Estimated by a model fitted to DFT

CuAu-type In0.5Ga0.5As, substitutional chlorine impurity at the arsenic site complexed with a fluorine interstitial defect, compositionally ordered alloy by ML-predicted DFT-HSE06 => binding energy (positive if they attract) (Cl_As(+2) + F_i(-1) → Cl_As–F_i(+1)) 1.06 eV
monoclinic zirconium dioxide, substitutional aluminum impurity at the zirconium site complexed with an iron interstitial defect by ML-estimated DFT-HSE06 => binding energy (positive if they attract) (Al_Zr(-1) + Fe_i(+3) → Al_Zr–Fe_i(+2)) 1.72 eV
baddeleyite-type hafnia, substitutional lutetium impurity at the hafnium site complexed with a nitrogen interstitial defect by ML-estimated DFT-HSE06 => binding energy (positive if they attract) (between neutral defects) 2.58 eV
zinc-blende indium(III) phosphide, substitutional carbon impurity at the phosphorus site complexed with a substitutional gallium impurity at the phosphorus site by surrogate DFT-HSE06 => binding energy (positive if they attract) (C_P(-1) + Ga_P(+2) → C_P–Ga_P(+1)) 0.98 eV
h-boron nitride, substitutional carbon impurity at the nitrogen site complexed with a substitutional tin impurity at the boron site by ML-predicted DFT-HSE06 => binding energy (positive if they attract) (between neutral defects) 3.49 eV
α-germanium, substitutional tellurium impurity complexed with a lattice vacancy by ML-DFT-HSE06 => binding energy (positive if they attract) (Te_Ge(+2) + v_Ge(-1) → Te_Ge–v_Ge(+1)) 1.75 eV
diamond cubic silicon (Fd-3m), substitutional zinc impurity complexed with a sodium interstitial defect by surrogate DFT-HSE06 => binding energy (positive if they attract) (Fermi level at the conduction band's bottom) 1.12 eV
wurtzite aluminum nitride (P63mc), substitutional hafnium impurity at the aluminum site complexed with a substitutional strontium impurity at the aluminum site by ML-predicted DFT-HSE06 => binding energy (positive if they attract) (Fermi level at the valence band's top) -0.21 eV
zinc-blende gallium(III) arsenide, substitutional lanthanum impurity at the gallium site complexed with a potassium interstitial defect by ML-predicted DFT-HSE06 => binding energy (positive if they attract) (La_Ga(0) + K_i(+1) → La_Ga–K_i(+1)) 0.14 eV
theta-Al2O3 (C2/m), Nb on Al's site next to Sb on Al's site by estimated DFT-HSE06 => binding energy (positive if they attract) (Nb_Al(+2) + Sb_Al(+2) → Nb_Al–Sb_Al(+4)) -1.74 eV
quartz (silicon dioxide) (P3221), substitutional barium impurity at the silicon site complexed with an oxygen monovacancy by surrogate DFT-HSE06 => binding energy (positive if they attract) (Fermi level at the conduction band's bottom) 1.42 eV
diamond (carbon), potassium interstitial defect complexed with a vanadium interstitial defect by ML-estimated DFT-HSE06 => binding energy (positive if they attract) (K_i(+1) + vanadium_i(-1) → K_i–vanadium_i(0)) 2.61 eV
MgO (Fm-3m), Zn on Mg's site next to interstitial Li by estimated DFT-HSE06 => binding energy (positive if they attract) (Zn_Mg(+1) + Li_i(+1) → Zn_Mg–Li_i(+2)) -0.22 eV
4H-silicon carbide, substitutional iodine impurity at the carbon site complexed with a potassium interstitial defect by ML-predicted DFT-HSE06 => binding energy (positive if they attract) (I_C(+1) + K_i(+1) → I_C–K_i(+2)) -0.06 eV
wurtzite GaN (P63mc), Mg on Ga's site next to interstitial Cl by ML-estimated DFT-HSE06 => binding energy (positive if they attract) (Mg_Ga(-1) + Cl_i(-1) → Mg_Ga–Cl_i(-2)) 0.17 eV
rutile germania, potassium interstitial defect complexed with a nickel interstitial defect by ML-DFT-HSE06 => binding energy (positive if they attract) (between neutral defects) 0.24 eV
rutile stannic oxide, substitutional zirconium impurity at the tin site complexed with a beryllium interstitial defect by ML-estimated DFT-HSE06 => binding energy (positive if they attract) (between neutral defects) 0.23 eV
hexagonal lanthana (P-3m1), substitutional tin impurity at the lanthanum site complexed with a hydrogen interstitial defect by estimated DFT-HSE06 => binding energy (positive if they attract) (Sn_La(+1) + H_i(+1) → Sn_La–H_i(+2)) 0.37 eV
monoclinic InGaZnO4 (IGZO) (P2/m), substitutional cadmium impurity at the zinc site complexed with a substitutional sodium impurity at the zinc site, compositionally ordered alloy by ML-DFT-HSE06 => binding energy (positive if they attract) (Fermi level at the valence band's top) 0 eV
ZrSiO4 (I41/amd), vacancy of Zr next to interstitial Be by estimated DFT-HSE06 => binding energy (positive if they attract) (v_Zr(-2) + Be_i(+2) → v_Zr–Be_i(0)) 3.93 eV
β-gallium(III) oxide, substitutional carbon impurity at the gallium site complexed with a vanadium interstitial defect by ML-estimated DFT-HSE06 => binding energy (positive if they attract) (Fermi level at the host's own trapped hole's level) 0.27 eV
monoclinic ordered Hf0.5Zr0.5O2 (Pc), substitutional tellurium impurity at the oxygen site complexed with a substitutional tungsten impurity at the hafnium site, compositionally ordered alloy by surrogate DFT-HSE06 => binding energy (positive if they attract) (Te_O(0) + W_Hf(0) → Te_O–W_Hf(0)) 0.84 eV
zinc-blende gallium antimonide (F-43m), substitutional calcium impurity at the gallium site complexed with a substitutional magnesium impurity at the gallium site by ML-predicted DFT-HSE06 => binding energy (positive if they attract) (between neutral defects) 0.01 eV
rhombohedral LaAlO3 (R-3c), Ba on Al's site next to C on Al's site by estimated DFT-HSE06 => binding energy (positive if they attract) (Fermi level at mid-gap) 0.93 eV